formula	symmetry	theory	result
C9H18P4O5	No. 4	ML-r²SCAN + SOC	valence-band spin-splitting energy 0.0 meV
ZrCrAs2 (zirconium chromium arsenide)	No. 164	ML-r2SCAN meta-GGA	ω_p,max 3.1 eV